Machine-learning estimates for materials that may not exist (not calculations):

| crystal | symmetry | method | V/N [A^3/atom] |
|---|---|---|---|
| Ag2MnAu3Sb3 | P21/c | ML-r2SCAN | 21.2 |